These calculated values have been blurred a little, so none is exact

{"formula": "bixbyite In2O3", "case": "interstitial Li, q = +1", "xc": "approximate HSE06", "migration barrier (in all three dimensions) [eV]": 0.95}
{"formula": "baddeleyite-type HfO2", "case": "substitutional S on the O sublattice next to a F atom at an interstitial site", "xc": "approximate HSE06", "remark": "S_O–F_i can rearrange into a lower defect; F_i can rearrange into a lower defect", "binding energy at E_F = mid-gap [eV]": 0.9}
{"formula": "Ge-I", "case": "Bi-on-Ge substitution and one In atom in place of a host Ge atom on neighbouring sites", "xc": "approximate HSE06", "neutral-state association energy [eV]": 1}
{"formula": "Ir", "sg": "Fm-3m", "case": "C interstitial, fcc", "xc": "approximate r2SCAN", "long-range migration barrier (in all three dimensions) [eV]": 1.36}
{"formula": "SnO2", "case": "interstitial Sb atom in the +5 charge state, rutile", "xc": "approximate HSE06", "remark": "In r2SCAN a form with the displaced host atom further from the guest, or the host further rearranged, lies up to 0.4 eV below the lowest compact form", "migration energy (along [0 0 1]) [eV]": 1.27}
{"formula": "InGaZnO4", "sg": "P2/m", "case": "substitutional nitrogen on the oxygen sublattice paired with nitrogen replacing an oxygen atom, an ordered alloy", "xc": "approximate HSE06", "+1/-1 ionization level above the VBM [eV]": 2.24}
{"formula": "bixbyite Sc2O3", "case": "Si on Sc's site next to a vacancy of O", "xc": "approximate HSE06", "reaction energy gain for Si_Sc(+1) + v_O(+1) → Si_Sc–v_O(+2) [eV]": -0.48}
{"formula": "zinc-blende GaAs", "case": "Ga on As's site next to Te on As's site", "xc": "approximate HSE06", "+1/0 level, VBM-referenced [eV]": 0.21}
{"formula": "wurtzite GaN", "case": "arsenic atom occupying a nitrogen site paired with a Fe_Ga substitution", "xc": "approximate HSE06", "E_C − ε(+1/0) [eV]": 1.93}
{"formula": "ZnO", "sg": "P63mc", "case": "+4 state of mobile interstitial Sn, wurtzite", "xc": "approximate r2SCAN", "remark": "r2SCAN's barrier changed by +0.32 eV from the smaller supercell to the larger, so it may not be converged in the cell's size; In r2SCAN another form that isn't compact lies up to 0.3 eV below the one that the barrier counts from", "migration barrier (within the (0 0 1) plane) [eV]": 1.86}
{"formula": "diamond cubic Si", "sg": "Fd-3m", "case": "nearest-neighbour configuration of a single Co interstitial and the Zn_Si substitutional defect", "xc": "approximate HSE06", "energy gain upon Zn_Si(-1) + Co_i(+1) → Zn_Si–Co_i(0) [eV]": 1.05}
{"formula": "YOF", "sg": "R-3m", "case": "Au interstitial in the +1 charge state, rhombohedral", "xc": "approximate r2SCAN", "migration barrier (within the (0 0 1) plane) [eV]": 1.75}
{"formula": "α-quartz SiO2", "case": "C_O-Ga_Si pair", "xc": "approximate HSE06", "remark": "C_O–Ga_Si(-3) may not be converged; C_O–Ga_Si can rearrange into a lower defect", "ε(-2/-3) measured down from the conduction band edge [eV]": 1.21}
{"formula": "HfZrO4", "sg": "Pc", "case": "nearest-neighbor pair of a missing O atom and an Y atom occupying a Hf site, an ordered alloy", "xc": "approximate HSE06", "thermodynamic charge transition level (-1/-3) from the valence band [eV]": 5.22}
{"formula": "cubic AlAs", "case": "O at a site normally held by As and Be occupying one Al site side by side", "xc": "approximate HSE06", "binding energy (attraction positive) for Be_Al(-1) + O_As(+1) → Be_Al–O_As(0) [eV]": 0.84}
{"formula": "corundum (Al2O3)", "case": "Ga substituting for Al paired with a Si atom occupying an Al site", "xc": "approximate HSE06", "energy lowering upon pairing, Ga_Al(0) + Si_Al(-1) → Ga_Al–Si_Al(-1) [eV]": 0.36}
{"formula": "fcc Al", "case": "vacancy-mediated vanadium diffusion on the aluminum sublattice", "xc": "approximate r2SCAN", "migration barrier (in all three dimensions) [eV]": 1.68}
{"formula": "4H-SiC", "sg": "P63mc", "case": "Ge substituting for Si next to a V_Si vacancy", "xc": "approximate HSE06", "remark": "Ge_Si–v_Si(0) can rearrange into a lower defect; Ge_Si–v_Si can rearrange into a lower defect; v_Si can rearrange into a lower defect", "binding energy with pair and constituents neutral [eV]": -0.22}
{"formula": "monoclinic ZrO2", "case": "vacancy of O next to a vacancy of O", "xc": "approximate HSE06", "energy lowering upon pairing, v_O(0) + v_O(0) → v_O–v_O(0) [eV]": 0.39}
{"formula": "quartz-type GeO2", "case": "Ti in interstitial configuration in charge state +4", "xc": "approximate HSE06", "migration barrier (along [0 0 1]) [eV]": 1.16}
{"formula": "A-La2O3", "case": "H_i-H_i pair", "xc": "approximate HSE06", "binding energy with the Fermi level at the host's own trapped hole's level [eV]": 0.31}
{"formula": "fluorite CaF2", "case": "Cu atom at an interstitial site in the +2 charge state, unpaired electrons: 1", "xc": "approximate r2SCAN", "diffusion barrier (in all three dimensions) [eV]": 2.28}
{"formula": "β-Ga2O3", "sg": "C2/m", "case": "interstitial Li beside Li on the Ga site", "xc": "approximate HSE06", "remark": "the host may rearrange around Li_Ga–Li_i(+2)", "transition level above valence band (+2/+1) [eV]": 0.4}
{"formula": "beta-Si3N4", "case": "substitutional Ge on the Si sublattice", "xc": "approximate HSE06", "transition level above valence band (0/-2) [eV]": 4.86}